Zr2TiO6 (P-62m)
functional: ML-r2SCAN
effective mass of electrons: 1.71 mₑ